{"compound": "Rb4NaPu3O8", "space_group": "R-3m", "method": "ML-DFT (r2SCAN)", "predicted VBM–CBM gap [eV]": 0.00}
{"compound": "spinel CdLa2Se4", "method": "ML-DFT (r2SCAN)", "optical dielectric constant calculated with r2SCAN": 6.33}
{"compound": "As0.54Se0.46 glass", "method": "an ML model of a learned potential", "density [g/cm3]": 4.29}
{"compound": "Al4TiO8", "space_group": "C2/m", "system": "substitutional Nb impurity at the Ti site (Nb_Ti), defect formation energy minimized over growth conditions", "method": "ML-r²SCAN with HSE06 band edges", "remark": "further charges may be stable", "formation energy for EF in the middle of the band gap [eV]": -0.58}
{"compound": "PbZr0.25Ti0.75O3/SrZr0.25Ti0.75O3 interface on a (001) Ba0.5Sr0.5Zr0.75Hf0.25O3 substrate", "method": "an ML model of a dielectric-dependent hybrid with spin–orbit coupling", "remark": "this method failed a lab check", "hole barrier from the first layer into the second layer [eV]": 0.67}
{"compound": "Sc5AgSe8", "space_group": "F-43m", "method": "ML-hybrid DFT (HSE06)", "predicted VBM–CBM gap [eV]": 2.07}
{"compound": "C11H14N4(0 0 1)", "space_group": "P-1", "method": "ML-RPBE", "N adsorption energy (RPBE) [eV]": 2.23}
{"compound": "Ge/In0.75Al0.25As0.25P0.75 on InP(110)", "method": "ML-HSE06 with spin–orbit coupling", "remark": "this method failed a lab check", "hole barrier from the first layer into the second layer [eV]": 1.05}
{"compound": "Pt(111) on an Y2Si2O7(111) substrate", "method": "ML-r²SCAN+rVV10 with HSE06 band edges", "Ec − EF at the interface [eV]": 3.35}
{"compound": "In0.6875Ga0.3125As0.75P0.25/InGaSb (In fraction 0.5) interface on a (001) InP substrate", "method": "ML-HSE06 with spin–orbit coupling", "remark": "this method failed a lab check", "electron barrier from the first layer into the second layer [eV]": 0.57}
{"compound": "NaZnAl2N3", "space_group": "Pbca", "method": "ML-DFT (r2SCAN)", "remark": "without LO-TO splitting", "top zone-centre optical mode [cm⁻¹]": 849}
{"compound": "Ca12H4Si3O16", "space_group": "P-4", "method": "ML-hybrid DFT (HSE06)", "ε∞": 3.12}
{"compound": "HfTe2(0001) [P-3m1] on a CdBr2(0001) [P6_3mc] [4H polytype] substrate, coincidence cell 2", "method": "ML-r²SCAN+rVV10", "remark": "this method failed a lab check", "interface separation energy [J/m2]": 0.22}
{"compound": "a-B0.8Ho0.2O1.5/4H-SiC", "method": "ML-r²SCAN with hybrid band edges", "remark": "a learned potential made the glass; this method failed a lab check; 4f levels left out", "electron barrier from the semiconductor into the insulator [eV]": 2.45}
{"compound": "B6H15Cu6AsS5", "space_group": "P-1", "method": "ML-r²SCAN+rVV10", "hole effective mass [m₀]": 3.9}
{"compound": "Ba in Cu at 700 K", "method": "ML-DFT (r2SCAN)", "grain boundary segregation free energy [eV]": -2.29}